Machine-learning estimates, not calculations

Formula & Symmetry & System & Theory & Remark & Result \\
\hline
cubic Y₂O₃ & Ia3̄ & complex formed by O-site Ga and F in an interstitial position & ML-predicted HSE & shallow levels aren't counted & transition level above valence band (-1/-2) 3.99 eV \\
zinc-blende SiGe & - & complex formed by Si-site B and Si-site Pt, long-range-ordered alloy & surrogate HSE & shallow levels aren't counted & transition level above valence band (+1/0) 0.18 eV \\
C-type Sc₂O₃ & - & complex formed by Sc-site Na and K in an interstitial position & estimated HSE & shallow levels aren't counted & transition level above valence band (+1/-1) 0.86 eV \\
θ-Al₂O₃ & C2/m & complex formed by Al-site Si and Fe in an interstitial position & ML-predicted HSE & shallow levels aren't counted & transition level above valence band (+2/+1) 3.67 eV \\
beta-Si₃N₄ & P6₃/m & complex formed by Si-site Ti and Si-site Ti & surrogate HSE & shallow levels aren't counted & transition level above valence band (0/-1) 3.34 eV \\
zircon-type HfSiO₄ & - & complex formed by Hf-site In and a Hf vacancy defect & surrogate HSE & shallow levels aren't counted & transition level above valence band (0/-1) 1.28 eV \\
2H-WSe₂ & - & complex formed by W-site C and Se-site N & surrogate HSE & shallow levels aren't counted & transition level above valence band (-2/-3) 1.42 eV \\
GaN & - & complex formed by Ga-site Ni and Na in an interstitial position & ML-estimated HSE & shallow levels aren't counted & transition level above valence band (+1/0) 0.42 eV \\
4H-SiC & P63mc & Cl on C's site next to interstitial Fe & ML-predicted HSE & shallow levels aren't counted & transition level above valence band (0/-1) 2.79 eV \\
rhombohedral LaAlO3 & R-3c & Ge on La's site next to Ni on Al's site & ML-estimated HSE & shallow levels aren't counted & transition level above valence band (+1/0) 1.45 eV \\
tetragonal SrTiO₃ & I4/mcm & complex formed by Sr-site P and Cl in an interstitial position & surrogate HSE & shallow levels aren't counted & transition level above valence band (0/-1) 3.14 eV \\
Si & - & complex formed by a substitutional Be atom and Ni in an interstitial position & estimated HSE & shallow levels aren't counted & transition level above valence band (0/-1) 0.08 eV \\
AlN & - & complex formed by Al-site Ga and Al-site W & estimated HSE & shallow levels aren't counted & transition level above valence band (+2/+1) 2.5 eV \\
monoclinic ZrO₂ & - & complex formed by O-site C and Zr-site P & ML-predicted HSE & shallow levels aren't counted & transition level above valence band (+3/-1) 3.08 eV \\
β-Ga2O3 & C2/m & C on O's site next to a vacancy of Ga & ML-estimated HSE & shallow levels aren't counted & transition level above valence band (-1/-3) 4.07 eV \\
alpha-quartz SiO2 & P3221 & interstitial Cu next to interstitial O & ML-HSE & shallow levels aren't counted & transition level above valence band (0/-1) 3.94 eV \\
rutile GeO₂ & - & complex formed by O-site C and Ge-site Ca & ML-predicted HSE & shallow levels aren't counted & transition level above valence band (+4/+2) 1.52 eV \\
rutile (TiO₂) & - & complex formed by Ti-site La and Ti-site Mo & ML-HSE & shallow levels aren't counted & transition level above valence band (+2/+1) 0.37 eV \\
monoclinic HfO2 & P21/c & La on Hf's site next to a vacancy of Hf & estimated HSE & shallow levels aren't counted & transition level above valence band (0/-1) 1.12 eV \\
c-In₂O₃ & - & complex formed by In-site Re and H in an interstitial position & ML-predicted HSE & shallow levels aren't counted & transition level above valence band (+3/+2) 1.97 eV \\
InP & - & complex formed by P-site Ga and Fe in an interstitial position & ML-HSE & shallow levels aren't counted & transition level above valence band (+1/0) 0.48 eV \\
wurtzite BeO & P63mc & Cl on O's site next to interstitial Cr & ML-estimated HSE & shallow levels aren't counted & transition level above valence band (+4/+3) 1.33 eV \\
fluorite CaF₂ & - & complex formed by Ca-site Si and Ca-site Sn & estimated HSE & shallow levels aren't counted & transition level above valence band (-2/-4) 8.98 eV \\
Si2N2O & Cmc21 & Be on Si's site next to a vacancy of Si & ML-HSE & shallow levels aren't counted & transition level above valence band (-2/-4) 3.62 eV \\
HfZrO₄ & Pc & complex formed by Zr-site Cd and an O-on-Zr antisite, long-range-ordered alloy & ML-estimated HSE & shallow levels aren't counted & transition level above valence band (-2/-3) 3.38 eV \\
diamond (C) & - & complex formed by a substitutional In atom and H in an interstitial position & ML-HSE & shallow levels aren't counted & transition level above valence band (+1/0) 0.36 eV \\
2H-MoS₂ & - & complex formed by S-site Si and Mo-site Ti & surrogate HSE & shallow levels aren't counted & transition level above valence band (-1/-2) 0.96 eV \\
cassiterite (SnO₂) & - & complex formed by O-site As and Sn-site Be & surrogate HSE & shallow levels aren't counted & transition level above valence band (+1/-1) 2.51 eV \\
hexagonal La₂O₃ & P3̄m1 & complex formed by La-site Cu and La-site Zr & surrogate HSE & shallow levels aren't counted & transition level above valence band (0/-1) 1.78 eV \\
zinc-blende GaAs & F-43m & S on As's site next to Ti on Ga's site & ML-estimated HSE & shallow levels aren't counted & transition level above valence band (+2/+1) 0.12 eV \\
wurtzite ZnO & P63mc & Fe on Zn's site next to interstitial Ni & surrogate HSE & shallow levels aren't counted & transition level above valence band (+1/0) 2.29 eV \\
zinc-blende BN & - & complex formed by B-site Al and B-site Zn & ML-estimated HSE & shallow levels aren't counted & transition level above valence band (0/-1) 1.19 eV \\